Within ML-r2SCAN+rVV10, monolayer PbI₂ in contact with Au(110) is found to have a unrelaxed work of separation of 0.48 J/m².
Within ML-r2SCAN+rVV10, monolayer ZrS₂ in contact with VS₂ is found to have a unrelaxed work of separation of 0.25 J/m².
Within ML-r2SCAN+rVV10, monolayer SnS₂ in contact with ZrN(100) is found to have a unrelaxed work of separation of 2.96 J/m².
Within ML-r2SCAN+rVV10, monolayer Sb₂Te₃ in contact with NbC(100) is found to have a unrelaxed work of separation of 0.68 J/m².
Within ML-r2SCAN+rVV10, monolayer SnS in contact with Cd(0001) is found to have a unrelaxed work of separation of 0.52 J/m².
monolayer GaTe in contact with Ag(100) was studied in ML-r2SCAN+rVV10, where its unrelaxed work of separation equals 0.63 J/m².
Within ML-r2SCAN+rVV10, monolayer MoS2 on WSi2(110) is found to have a unrelaxed work of separation of 0.95 J/m².
Within ML-r2SCAN+rVV10, monolayer PtTe₂ in contact with Au(100) is found to have a unrelaxed work of separation of 1.06 J/m².
monolayer MoS₂ in contact with Pt₃Sn(111) was studied in ML-r2SCAN+rVV10, where its unrelaxed work of separation equals 0.94 J/m².
monolayer MoSSe (S side down) in contact with VTe₂ was studied in ML-r2SCAN+rVV10, where its unrelaxed work of separation equals 0.30 J/m².
Within ML-r2SCAN+rVV10, monolayer PtTe₂ in contact with Ni(100) is found to have a unrelaxed work of separation of 1.89 J/m².
Within ML-r2SCAN+rVV10, monolayer ZrS₂ in contact with TiN(100) is found to have a unrelaxed work of separation of 1.13 J/m².
Within ML-r2SCAN+rVV10, monolayer Bi2Te3 on Pt(110) is found to have a unrelaxed work of separation of 2.72 J/m².
monolayer WSi₂N₄ in contact with NbS₂ was studied in ML-r2SCAN+rVV10, where its unrelaxed work of separation equals 0.33 J/m².
Within ML-r2SCAN+rVV10, monolayer antimonene in contact with Sn(100) is found to have a unrelaxed work of separation of 0.44 J/m².
monolayer PbI₂ in contact with Zr(101̄0) was studied in ML-r2SCAN+rVV10, where its unrelaxed work of separation equals 2.63 J/m².
monolayer MoSSe (Se side down) in contact with Sn(100) was studied in ML-r2SCAN+rVV10, where its unrelaxed work of separation equals 0.41 J/m².
Within ML-r2SCAN+rVV10, monolayer ZrSe₂ in contact with Os(0001) is found to have a unrelaxed work of separation of 1.47 J/m².
Within ML-r2SCAN+rVV10, monolayer ZrS₂ in contact with Ta₂Se is found to have a unrelaxed work of separation of 0.43 J/m².
Within ML-r2SCAN+rVV10, monolayer α-In₂Se₃ (octahedral In down) in contact with Zn(101̄0) is found to have a unrelaxed work of separation of 0.52 J/m².
Within ML-r2SCAN+rVV10, monolayer MoSe₂ in contact with PdBi₂ is found to have a unrelaxed work of separation of 0.36 J/m².
Within ML-r2SCAN+rVV10, monolayer HfSe2 on 1T-TaSe2 is found to have a unrelaxed work of separation of 0.26 J/m².
monolayer MoS₂ in contact with NbN(100) was studied in ML-r2SCAN+rVV10, where its unrelaxed work of separation equals 1.23 J/m².
monolayer MoSe₂ in contact with MoSi₂(110) was studied in ML-r2SCAN+rVV10, where its unrelaxed work of separation equals 0.78 J/m².
monolayer GeS in contact with In(001) was studied in ML-r2SCAN+rVV10, where its unrelaxed work of separation equals 0.46 J/m².
monolayer HfSe₂ in contact with TiSe₂ was studied in ML-r2SCAN+rVV10, where its unrelaxed work of separation equals 0.25 J/m².
Within ML-r2SCAN+rVV10, monolayer Bi2Te3 on AuIn2(111) is found to have a unrelaxed work of separation of 0.49 J/m².
monolayer ZrNCl in contact with ZrTe₂ was studied in ML-r2SCAN+rVV10, where its unrelaxed work of separation equals 0.21 J/m².
monolayer Bi₂Se₃ in contact with Rh(100) was studied in ML-r2SCAN+rVV10, where its unrelaxed work of separation equals 3.67 J/m².
Within ML-r2SCAN+rVV10, monolayer MoSi₂N₄ in contact with NbC(100) is found to have a unrelaxed work of separation of 0.46 J/m².
Within ML-r2SCAN+rVV10, monolayer GeSe on Hf(0001) is found to have a unrelaxed work of separation of 4.47 J/m².
Within ML-r2SCAN+rVV10, monolayer SnSe₂ in contact with HfN(100) is found to have a unrelaxed work of separation of 2.98 J/m².